Machine-learning estimates, not calculations

compound, theory, remark, result
Mo₅Si₃(101)/ErMg(111) interface, estimated r2SCAN+rVV10, -, work of separation per unit area 3.36 J m-2
MoC(101̄0)/AuZn(100) interface, estimated r2SCAN+rVV10, -, work of separation per unit area 2.97 J m-2
LaCuO₂(011̄2)/CuPN₂(110) interface, estimated r2SCAN+rVV10, -, work of separation per unit area 1.63 J m-2
I4/mcm Fe2B(101) on F-43m ZnSe(110), estimated r2SCAN+rVV10, this method failed a lab check: work of separation, work of separation per unit area 1.19 J m-2
Cu(111) on Ta-terminated 211 MAX-type Ta₂AlC(0001), estimated r2SCAN+rVV10, "this method has passed no lab check, and failed one on pairs that react", interface separation energy 4.36 J m-2
HoTl(110)/AgAlTe₂(110) interface, estimated r2SCAN+rVV10, this method failed a lab check: work of separation, work of separation per unit area 1.22 J m-2
Nb₃Pt(110)/Ti(0001) interface, estimated r2SCAN+rVV10, -, work of separation per unit area 4.86 J m-2
TiPtGe(100)/SiSe₂(010) interface, estimated r2SCAN+rVV10, -, work of separation per unit area 1.21 J m-2
MgAu(111)/TaIr₃(110) interface, estimated r2SCAN+rVV10, -, work of separation per unit area 3.78 J m-2
WC(112̄0)/RbGeI₃(110) interface, estimated r2SCAN+rVV10, this method failed a lab check: work of separation, work of separation per unit area 1.19 J m-2
ScAlN₂(010) [wurtzite (10-10)]/BaMgF₄(010) interface, estimated r2SCAN+rVV10, -, work of separation per unit area 0.93 J m-2
Nb₂AlC(0001)/LuIr₂(100) interface, estimated r2SCAN+rVV10, -, work of separation per unit area 4.97 J m-2
AuSn₄(001)/MoP(0001) interface, estimated r2SCAN+rVV10, -, work of separation per unit area 3.16 J m-2
MgPd(110)/Bi₄Te₃(101̄4) interface, estimated r2SCAN+rVV10, this method failed a lab check: work of separation, work of separation per unit area 1.38 J m-2
Im-3m Ta(111) on P3121 GaPO4(0001), estimated r2SCAN+rVV10, this method failed a lab check: work of separation, work of separation per unit area 3.6 J m-2
hexagonal NbN(101̄2)/NbAu₂(112̄0) interface, estimated r2SCAN+rVV10, -, work of separation per unit area 3.85 J m-2